Estimated by a model fitted to DFT

SiC in P63mc, interstitial As atom in charge state +3, 4H by surrogate r2SCAN -> activation energy for migration 2.53 eV
ZnO in P63mc, P migration by the vacancy mechanism, wurtzite, on Zn's site, paired with a vacancy of Zn, charge -1 by ML-estimated HSE06 -> migration enthalpy 2.49 eV
Y2O3, Te substituting O and migrating via a O vacancy in charge state +2, bixbyite by ML-r2SCAN -> long-range migration barrier 2.44 eV
β-Ga2O3, interstitial In atoms carrying total charge +1 by surrogate HSE06 -> energy barrier for diffusion (excluding formation) 0.85 eV
GaP in F-43m, Sr migration by the interstitial mechanism, zinc-blende, charge +2 by estimated r2SCAN -> hopping barrier for long-range diffusion 1.5 eV
ZnSe in F-43m, interstitial arsenic diffusion, zinc-blende, charge +1 by ML-r2SCAN -> migration energy 0.58 eV
Ni in Fm-3m, La on Ni moving with a neighbouring V_Ni, fcc by surrogate r2SCAN -> activation energy for migration 1.72 eV
tetragonal ZrO2, C_i in the +4 charge state by ML-r2SCAN -> kinetic barrier to long-range diffusion 1.54 eV
α-Al2O3, Nb substituting Al and migrating via a Al vacancy, q = -2 by ML-predicted HSE06 -> migration energy 2.64 eV